Formula & Symmetry & Case & Method & Remark & Result \\
\hline
CsTaMoO6 & Imma & - & ML-HSE06 & - & predicted E_g 3.48 eV \\
NiB on Ga2AsP(110) & - & - & ML-r2SCAN & - & areal energy density of the interface 0.96 J/m² \\
SrAgP(10-10) [P63/mmc]/PbTiO3(110) [Pm-3m] & - & - & ML-r2SCAN+rVV10 with HSE06 band edges & - & valence band step from PbTiO3 to SrAgP 2.63 eV \\
double perovskite NbDySr2O6 & - & La atom occupying a Dy lattice site (La_Dy) & ML-r2SCAN with HSE06 band edges & further charges may be stable; 4f levels left out & (-/0) thermodynamic transition level above the valence band edge 4.85 eV \\
triclinic Al4Ga2Cu2TeS9 & P-1, #2 & - & ML-r2SCAN & - & ε(0) 8.2 \\
tetragonal Ti2ZrSi & P42/n, #86 & - & ML-r2SCAN & - & shear elastic modulus 67 GPa \\
orthorhombic CdBaSiSe4 & Ama2, #40 & - & ML-HSE06 & - & electronic dielectric constant 5.19 \\
triclinic C22H10Cl6 & P-1, #2 & - & ML-r2SCAN+rVV10 & - & average electron effective mass 3.8 m_0 \\
triclinic Zn2Hf9Ca4S24 & P-1, #2 & - & ML-r2SCAN+rVV10 & without LO-TO splitting & highest phonon wavenumber at q = 0 (without LO–TO splitting) 369 cm^-1 \\
TiVGa2 & Immm & (011) surface & ML-r2SCAN & - & r²SCAN ΔE_ads(S) -2.57 eV \\
cubic Pt8Ru3Fe2Zr4 & Fm-3m, #225 & - & ML-r2SCAN & - & formation energy -0.74 eV/atom \\
tetragonal AlZn2Sr5 & I4/mcm, #140 & - & ML-r2SCAN & - & K_0 22.5 GPa \\